HgBe4Te5 (space group I-4m2), (114) surface by ML-DFT (r2SCAN) => ionisation energy 5.35 eV
(001)-oriented YZrB4 surface (space group Pmmm, No. 47) by ML-DFT (r2SCAN) => surface energy σ 2.56 J/m²
BaV2Ge3WO13 (space group P-1), (001) surface, from the bulk band edges by ML-hybrid DFT (HSE06) => ionisation energy 4.33 eV
Be2Mg7O9 (space group P-1) by ML-DFT (r2SCAN) (remark: without LO-TO splitting) => maximum zone-center phonon frequency (no LO-TO splitting) 817 cm⁻¹
RbK2BAs2 (space group C2/c, No. 15) by ML-r2SCAN+rVV10 => hole effective mass m_h* 1.54 m₀
junction between AlAs0.5P0.5 and Si0.03125Ge0.96875, (001) orientation, at the in-plane lattice constant of GaAs by ML-HSE06+SOC (remark: this method failed a lab check) => conduction-band edge of Si0.03125Ge0.96875 above that of AlAs0.5P0.5 0.25 eV
Rb5Zn2Cd3Ag5Se10 (space group P-1, No. 2) by ML-r2SCAN+rVV10 => isotopically pure average lattice thermal conductivity at 300 K (r2SCAN, BTE) 0.33 W m⁻¹ K⁻¹
MgHf2 (space group I4/mmm, No. 139) by ML-DFT (r2SCAN) => plasma energy 3.40 eV